Machine-learning estimates, not calculations

We ran ML-predicted HSE06 on a Fe_i interstitial beside S at an O site in monoclinic HfO2 in P21/c (remark: shallow levels aren't counted) and found that its position of the +2/+1 level above the VBM is 2.61 eV.
When the As_O-As_Si pair in α-quartz SiO2 is calculated with ML-predicted HSE06 (remark: shallow levels aren't counted), the position of the +2/+1 level above the VBM is 1.43 eV.
When a complex of a magnesium atom occupying a carbon site and an extra, interstitial oxygen atom in 3C-SiC is calculated with estimated HSE06 (remark: shallow levels aren't counted), the 0/-1 level relative to the VBM is 1.77 eV.
We ran surrogate HSE06 on niobium at a silicon site next to a palladium atom occupying a germanium site in SiGe, ordered as zinc blende (the real alloy is random) (remark: shallow levels aren't counted) and found that its ε(0/-1) above the valence band maximum is 0.52 eV.
When the B_Hf substitutional defect immediately neighbouring Mg at a site normally held by Hf in Hf0.5Zr0.5O2 in hafnia's polar orthorhombic form, with Hf and Zr in alternate (001) planes is calculated with ML-HSE06 (remark: shallow levels aren't counted), the (+1/0) level measured from the valence band maximum is 0.78 eV.
When gallium substituting for boron paired with an extra, interstitial beryllium atom in bulk hexagonal BN is calculated with surrogate HSE06 (remark: shallow levels aren't counted), the (0/-1) level measured from the valence band maximum is 4.98 eV.
When the nearest-neighbour configuration of substitutional Mg on the Zn site and the Cr_i defect in wurtzite ZnO is calculated with estimated HSE06 (remark: shallow levels aren't counted), the ε(+1/0) referenced to the valence band edge is 2.42 eV.
We ran estimated HSE06 on the nearest-neighbour configuration of Ba occupying one Ga site and substitutional Ga on the O site in monoclinic Ga2O3 (remark: shallow levels aren't counted) and found that its transition level above valence band (0/-1) is 3.69 eV.
We ran surrogate HSE06 on a single Co interstitial directly beside an extra H atom between lattice sites in theta-Al2O3 (remark: shallow levels aren't counted) and found that its transition level above valence band (0/-1) is 6.23 eV.
We ran estimated HSE06 on one N atom in an interstitial position as a nearest neighbour of one In atom in place of a host W atom in bulk 2H-WS2 (remark: shallow levels aren't counted) and found that its thermodynamic charge transition level (0/-1) from the valence band is 0.43 eV.
We ran ML-HSE06 on F at an interstitial site immediately neighbouring one N atom in an interstitial position in hexagonal La2O3 (remark: shallow levels aren't counted) and found that its +1/0 ionization level above the VBM is 2.1 eV.
When a complex of S at an As site and W on the Ga site in zinc-blende GaAs in F-43m is calculated with surrogate HSE06 (remark: shallow levels aren't counted), the transition level above valence band (+2/+1) is 0.6 eV.
When a Ba atom occupying a Ti site next to interstitial Cl in anatase TiO2 in I41/amd is calculated with surrogate HSE06 (remark: shallow levels aren't counted), the thermodynamic charge transition level (+2/+1) from the valence band is 0.81 eV.
When one Ca atom in place of a host Si atom adjacent to the Cl_N substitutional defect in sinoite (Si2N2O) is calculated with ML-predicted HSE06 (remark: shallow levels aren't counted), the (+2/+1) level measured from the valence band maximum is 0.54 eV.
We ran ML-predicted DFT-HSE06 on the complex formed by interstitial vanadium and Ag at a substitutional site in diamond cubic silicon in Fd-3m, cubic (remark: shallow levels aren't counted) and found that its donor level (+1/0) above E_v is 0.3 eV.
When Mn on C's site next to interstitial O in diamond is calculated with ML-HSE06 (remark: shallow levels aren't counted), the transition level for -1/-2 relative to the VBM is 5.21 eV.
When Ca on Ga's site next to Si on N's site in wurtzite GaN in P63mc is calculated with estimated HSE06 (remark: shallow levels aren't counted), the (+2/0) level measured from the valence band maximum is 1.3 eV.
We ran ML-predicted HSE06 on a vacancy of O next to interstitial K in rock-salt MgO (remark: shallow levels aren't counted) and found that its (+3/+2) level measured from the valence band maximum is 2.14 eV.
We ran surrogate HSE06 on a nearest-neighbor pair of substitutional hafnium on the germanium sublattice and a Be_Ge substitution in tetragonal GeO2 (remark: shallow levels aren't counted) and found that its -1/-2 level relative to the VBM is 1.38 eV.
When N substituting for O as a nearest neighbour of La on the Ti sublattice in antiferrodistortive SrTiO3 is calculated with ML-HSE06 (remark: shallow levels aren't counted), the +3/+2 ionization level above the VBM is 1.46 eV.
We ran estimated HSE06 on Mg on Al's site next to Zn on La's site in rhombohedral LaAlO3 in R-3c (remark: shallow levels aren't counted) and found that its +2/+1 level relative to the VBM is 0.2 eV.
We ran ML-HSE06 on the nearest-neighbour pair of one Nb atom in place of a host In atom and the Mo-on-In substitution in bixbyite In2O3 in Ia-3 (remark: shallow levels aren't counted) and found that its transition level above valence band (+4/+3) is 1.65 eV.
We ran ML-predicted HSE06 on Mn on Al's site next to interstitial N in wurtzite AlN (remark: shallow levels aren't counted) and found that its ε(-2/-4) referenced to the valence band edge is 5.47 eV.
When the K_W-V_Se complex in 2H-WSe2 is calculated with ML-estimated HSE06 (remark: shallow levels aren't counted), the transition level above valence band (0/-1) is 0.48 eV.